# Properties predicted by machine learning for known or invented materials (not first-principles results)

formula; space group; method; shear modulus G [GPa]
tetragonal HgCdBe2S4; I-4; ML-r²SCAN; 33.4
Na4B2O5; C2/c; ML-r²SCAN; 28.5
Sc2Zn5Ag6B2Ir; P63/mmc; ML-r²SCAN; 40.5
WNiRh2; P4/mmm; ML-r²SCAN; 143
trigonal PrDy7Zn4Ge8; P-3m1; ML-PBEsol; 54
monoclinic Tc5In2As2; C2/m; ML-PBEsol; 60
monoclinic CuAlSn2O6; Pc; ML-r²SCAN; 72
hexagonal Zn2SbTe; P-6m2; ML-r2SCAN+rVV10; 18.9